Estimated by a model fitted to DFT

With ML-estimated r2SCAN, we obtain for vacancy-mediated Re diffusion in TiO2 (I41/amd) (anatase, on Ti's site, paired with a vacancy of Ti, charge -1) an energy barrier for diffusion (excluding formation) of 2.79 eV.
With ML-estimated HSE06, we obtain for As at a site normally held by Hf paired with Cd at a site normally held by Hf at nearest-neighbour distance in polar orthorhombic HfO2 (Pca21) (remark: shallow levels aren't counted) a position of the +2/+1 level above the VBM of 0.34 eV.
Calculations on a complex of N at a F site and an extra, interstitial K atom in alpha-CaF2 with ML-HSE06 yield an association energy for N_F(+3) + K_i(+1) → N_F–K_i(+4) of -1.03 eV.
With ML-predicted HSE06, we obtain for N on O's site next to interstitial Mn in alpha-Al2O3 a binding energy (Fermi level at the valence band's top) of -2.52 eV.
With estimated HSE06, we obtain for a nearest-neighbor pair of W in place of one In atom and S on the O site in bixbyite In2O3 a complex binding energy with E_F at mid-gap of -0.51 eV.
Calculations on Be on Al's site next to interstitial vanadium (V, which isn't a vacancy) in wurtzite AlN (P63mc) with ML-DFT-HSE06 yield a pairing energy (neutral defects, positive means attraction) of 4.65 eV.
Calculations on B substituting for Ga directly beside a single S atom replacing As in In0.5Ga0.5As, with In and Ga in alternate (001) planes (the real alloy is mostly random) with surrogate HSE06 yield a charge-conserving binding energy for B_Ga(0) + S_As(+1) → B_Ga–S_As(+1) of -0.25 eV.
With ML-HSE06, we obtain for a F_P substitution paired with a Li atom occupying a Ga site in 3C-GaP a complex binding energy, F_P(+1) + Li_Ga(-2) → F_P–Li_Ga(-1) of 1.93 eV.